Machine-learning estimates, not calculations

Q: What does surrogate r2SCAN+rVV10 give for F-43m ZnS(111)B on Fd-3m Si(111)?
A: The work of separation is 1.63 J/m².

Q: What does surrogate r2SCAN+rVV10 give for the interface between Pd(111) and W<sub>2</sub>C(111) (ζ-Fe2N type) (remark: this method has passed no lab check, and failed one on pairs that react)?
A: The work of separation is 4.03 J/m².

Q: What does surrogate r2SCAN+rVV10 give for P-3m1 SiTe<sub>2</sub>(0001) on P-3m1 Sc<sub>2</sub>C(10-10)?
A: The work of separation is 2.61 J/m².

Q: What does surrogate r2SCAN+rVV10 give for P6/mmm TaB<sub>2</sub>(10-11) on Pnma SnSe(100) (remark: this method failed a lab check: work of separation)?
A: The work of separation is 0.84 J/m².

Q: What does surrogate r2SCAN+rVV10 give for Im-3m Li(110) on C2/c Cu<sub>6</sub>Sn<sub>5</sub>(100)?
A: The work of separation is 1.92 J/m².

Q: What does surrogate r2SCAN+rVV10 give for Pca2<sub>1</sub> CoAsS(010) on I-4 ZnGa<sub>2</sub>Se<sub>4</sub>(100)?
A: The work of separation is 0.51 J/m².

Q: What does surrogate r2SCAN+rVV10 give for I4/mcm Ta<sub>2</sub>Ni(211) on Cmcm ScGe(001)?
A: The work of separation is 3.41 J/m².

Task: estimate the surrogate r2SCAN+rVV10 result for Cmcm FeAl6(100) on C2/m CuAl(11-2).
Answer: work of separation 2.92 J/m²

Q: What does surrogate r2SCAN+rVV10 give for P6<sub>3</sub>/mmc Dy(0001) on P6<sub>3</sub>mc Ru<sub>7</sub>B<sub>3</sub>(0001)?
A: The work of separation is 4.66 J/m².

Q: What does surrogate r2SCAN+rVV10 give for Pm-3m RuAl(100) on F-43m AlSb(110) (remark: this method failed a lab check: work of separation)?
A: The work of separation is 3.84 J/m².

Q: What does surrogate r2SCAN+rVV10 give for Fm-3m KCl(110) on Pnma CaTiO<sub>3</sub>(100)?
A: The work of separation is 0.48 J/m².

Q: What does surrogate r2SCAN+rVV10 give for I4/mmm TiAl<sub>3</sub>(112) on P3<sub>1</sub>21 AlPO<sub>4</sub>(10-10) (remark: this method failed a lab check: work of separation)?
A: The work of separation is 0.71 J/m².

Q: What does surrogate r2SCAN+rVV10 give for P6<sub>3</sub>/mmc Zn(0001) on Pm-3m ScRh<sub>3</sub>(111)?
A: The work of separation is 2.98 J/m².

Q: What does surrogate r2SCAN+rVV10 give for I4/mmm In(110) on Fd-3m Si(100) (remark: this method failed a lab check: work of separation)?
A: The work of separation is 1.39 J/m².

Q: What does surrogate r2SCAN+rVV10 give for Fm-3m PtSn2(110) on P-3m1 Ag2F(10-10)?
A: The work of separation is 1.26 J/m².

Task: estimate the surrogate r2SCAN+rVV10 result for R-3m PdCoO<sub>2</sub>(01-12) on Cmc2<sub>1</sub> K<sub>2</sub>Se<sub>3</sub>(110) (remark: this method failed a lab check: work of separation).
Answer: work of separation 0.83 J/m²

Task: estimate the surrogate r2SCAN+rVV10 result for Fd-3m YIr2(110) on I4/mmm TiAl3(112).
Answer: work of separation 4.17 J/m²

Task: estimate the surrogate r2SCAN+rVV10 result for Re(0001) on WC-ended W2C(110) (ζ-Fe2N structure) (remark: this method has passed no lab check, and failed one on pairs that react).
Answer: work of separation 5 J/m²

Q: What does surrogate r2SCAN+rVV10 give for the interface between K(110) and Mg-terminated MgB<sub>2</sub>(0001) (aluminium diboride type) (remark: this method has passed no lab check, and failed one on pairs that react)?
A: The work of separation is 0.57 J/m².

Q: What does surrogate r2SCAN+rVV10 give for Cmc2<sub>1</sub> Rb<sub>2</sub>Se<sub>3</sub>(110) on Fm-3m NaF(100)?
A: The work of separation is 0.21 J/m².

Task: estimate the surrogate r2SCAN+rVV10 result for Im-3m Nb(100) on C2/c Cu<sub>6</sub>Sn<sub>5</sub>(110).
Answer: work of separation 3.46 J/m²

Task: estimate the surrogate r2SCAN+rVV10 result for Fm-3m HfB<sub>12</sub>(110) on P6/mmm LaGa<sub>2</sub>(10-12).
Answer: work of separation 3.02 J/m²

Q: What does surrogate r2SCAN+rVV10 give for P4/nmm SnO(001) on Pm-3m CsBr(100)?
A: The work of separation is 0.14 J/m².

Q: What does surrogate r2SCAN+rVV10 give for Pm-3n Nb<sub>3</sub>Sn(100) on Fm-3m Al(100)?
A: The work of separation is 3.4 J/m².